compound & space group & system & theory & migration energy [eV] \\
\hline
STO & Pm$\bar{3}$m & migration of the strontium interstitial, ion charge: 2, path: the easiest & ML-r²SCAN on a learned potential's paths & 1.20 \\
silver gallium oxide & R$\bar{3}$m & migration of the silver interstitial, ion charge: 1, path: the easiest & ML-HSE06 on a learned potential's paths & 0.04 \\
CoC$_{4}$ & Fmmm & migration of the cobalt interstitial, path: the easiest & ML-r²SCAN on a learned potential's paths & 1.12 \\
WV$_{8}$Ta$_{3}$ & P3m1 & tantalum vacancy hopping, path: the easiest & ML-r²SCAN on a learned potential's paths & 2.23 \\
indium tellurate & Pnnm & migration of the oxygen interstitial, path: the easiest & ML-r²SCAN on a learned potential's paths & 1.12 \\
C$_{12}$H$_{11}$NO$_{3}$ & P$\bar{1}$ & oxygen vacancy hopping, ion charge: -2, path: the easiest & ML-r²SCAN on a learned potential's paths & 1.06 \\
Sn$_{8}$Sc$_{7}$La & P312 & migration of the tin interstitial, path: the easiest & ML-r²SCAN on a learned potential's paths & 0.45 \\
CaIn2 & P63/mmc & In migration by the interstitial mechanism, path: the easiest & ML-r²SCAN on a learned potential's paths & 0.36 \\
Ba2BeS4 & Fm-3m & Ba migration by the interstitial mechanism, charge: 2, path: the easiest & ML-r²SCAN+rVV10 on a learned potential's paths & 0.49 \\
HgZn$_{3}$S$_{4}$ & I$\bar{4}$2m & sulfur vacancy hopping, ion charge: -2, path: the easiest & ML-r²SCAN on a learned potential's paths & 1.28 \\
Ta$_{2}$O$_{3}$ & Pnma & migration of the oxygen interstitial, path: the easiest & ML-r²SCAN on a learned potential's paths & 1.12 \\
Ru3Au & Pm-3m & Ru migration by the vacancy mechanism, path: the easiest & ML-r²SCAN on a learned potential's paths & 1.60 \\
CoNiSe$_{4}$ & C2/m & cobalt vacancy hopping, path: the easiest & ML-r²SCAN+rVV10 on a learned potential's paths & 1.67 \\
Ba2SiO4 & I4/mmm & Ba migration by the vacancy mechanism, charge: 2, path: the easiest & ML-HSE06 on a learned potential's paths & 1.76 \\
Ba2CuMoO6 & C2/m & Ba migration by the vacancy mechanism, charge: 3, path: the easiest & ML-r²SCAN on a learned potential's paths & 2.28 \\
Cu$_{3}$AsSe$_{4}$ & I$\bar{4}$2m & copper vacancy hopping, path: the easiest & ML-r²SCAN on a learned potential's paths & 0.79 \\
Nb$_{3}$NiSr$_{2}$ & Pmm2 & niobium vacancy hopping, path: the easiest & ML-r²SCAN on a learned potential's paths & 1.03 \\
MgTe & F-43m & Te migration by the vacancy mechanism, charge: -2, path: the easiest & ML-r²SCAN+rVV10 on a learned potential's paths & 1.32 \\
AgBa$_{3}$Sb$_{2}$O$_{9}$ & P$\bar{3}$m1 & oxygen vacancy hopping, path: the easiest & ML-r²SCAN on a learned potential's paths & 0.73 \\
DyMoS4F & C2/m & F migration by the vacancy mechanism, charge: -1, path: the easiest & ML-r²SCAN on a learned potential's paths & 1.21 \\
Ir$_{5}$Nb$_{4}$Ti$_{17}$ & I4/mmm & migration of the iridium interstitial, path: the easiest & ML-r²SCAN on a learned potential's paths & 1.18 \\
Mn$_{3}$Sr$_{4}$O$_{10}$ & Cmce & strontium vacancy hopping, ion charge: 2, path: the easiest & ML-HSE06 on a learned potential's paths & 1.80 \\
strontium fluoride & Fm$\bar{3}$m & migration of the fluorine interstitial, ion charge: -1, path: the easiest & ML-r²SCAN on a learned potential's paths & 0.61 \\
NbSbO$_{4}$ & Pbcn & niobium vacancy hopping, ion charge: 2, path: the easiest & ML-HSE06 on a learned potential's paths & 2.24 \\